Estimated by a model fitted to DFT

Q: What does ML-predicted HSE06 give for a Cu_i interstitial paired with interstitial nitrogen in anatase TiO2 (I41/amd)?
A: The neutral complex dissociation energy is 1.58 eV.

Task: estimate the surrogate HSE06 result for diffusing K interstitials in the +1 charge state in zinc-blende InP.
Answer: energy barrier for diffusion (excluding formation) 1.16 eV

Q: What does ML-estimated HSE06 give for interstitial Ni next to interstitial Si in silicon (remark: shallow levels aren't counted)?
A: The transition level above valence band (+2/0) is 0.49 eV.

Q: What does ML-HSE06 give for Ag substituting for C adjacent to As substituting for C in diamond?
A: The pair binding energy at total charge 0 is 2.93 eV.